These calculated values have been blurred a little, so none is exact

At the approximate HSE06 level, arsenic on the silicon site complexed with boron on the carbon site in 4H-carborundum shows a donor level (+/0) above E$_{v}$ of -0.24 eV. According to approximate HSE06, indium on the tin site in tetragonal rutile stannic oxide has a donor level (+/0) above E$_{v}$ of 0.62 eV. According to approximate HSE06, aluminum on the zirconium site in monoclinic zirconium oxide [P2$_{1}$/c] (remark: the host may rearrange around Al_Zr(+1)) has a donor level (+/0) above E$_{v}$ of 0.87 eV. According to approximate HSE06, lanthanum on the hafnium site complexed with strontium on the hafnium site in hafnium zirconate [Pc] (ordered alloy structure) (remark: the host may rearrange around La_Hf–Sr_Hf(-1)) has a transition level (-/3-) above E$_{v}$ of 2.14 eV. At the approximate HSE06 level, carbon on the oxygen site complexed with titanium on the hafnium site in m-hafnium dioxide (remark: some electrons of C_O–Ti_Hf(-3) may be the host's own) shows a triple acceptor level (2-/3-) above E$_{v}$ of 5.4 eV. At the approximate HSE06 level, magnesium on the aluminum site complexed with a vacant lanthanum site in rhombohedral lanthanum aluminum oxide [R$\bar{3}$c] (remark: the host may rearrange around Mg_Al–v_La(+1); a lower state of Mg_Al–v_La(+1) may be missing; the host may rearrange around Mg_Al–v_La(0)) shows a donor level (+/0) above E$_{v}$ of 0.85 eV. At the approximate HSE06 level, fluorine on the oxygen site in rutile (titania) (remark: sensitive to the host's soft mode) shows a donor level (+/0) above E$_{v}$ of 2.95 eV. According to approximate HSE06, a silicon-on-nitrogen antisite complexed with titanium on the silicon site in β-trisilicon tetranitride [P6$_{3}$/m] has a double donor level (2+/+) above E$_{v}$ of 1.05 eV.